Ga3Pd2 (space group C2/c, no. 15) | ML-DFT-r2SCAN | cohesive energy 3.80 eV/atom
Mg3Al2S6 (space group R-3m, no. 166) | ML-r2SCAN+rVV10 | cohesive energy 4.28 eV/atom
YRuGaV3 (space group Cmce, no. 64) | ML-r2SCAN+rVV10 | cohesive energy 5.12 eV/atom
Ba5PaGe2Au (space group C2, no. 5) | ML-DFT-r2SCAN | cohesive energy 3.61 eV/atom
Bi12WMo3Te2O36 (space group P1, no. 1) | ML-DFT-r2SCAN | cohesive energy 4.51 eV/atom
Ti4Cu6Au3Se3 (space group Immm, no. 71) | ML-DFT-r2SCAN | cohesive energy 4.17 eV/atom
Y7FeCo5Sb2C3 (space group Pnma, no. 62) | ML-DFT-r2SCAN | cohesive energy 5.24 eV/atom
Y3NiSe4 (space group I-42d) | ML-DFT-r2SCAN | cohesive energy 5.12 eV/atom
KMgAlIn14C6N8 (space group P3, no. 143) | ML-DFT-r2SCAN | cohesive energy 4.13 eV/atom
PrZn5 (space group P6/mmm) | ML-DFT-r2SCAN | cohesive energy 2.28 eV/atom
Cs2(BrS2)(BrS3) (space group Ima2, no. 46) | ML-DFT-r2SCAN | cohesive energy 2.72 eV/atom
Hf2CdAsTe (space group P-6m2) | ML-r2SCAN+rVV10 | cohesive energy 4.72 eV/atom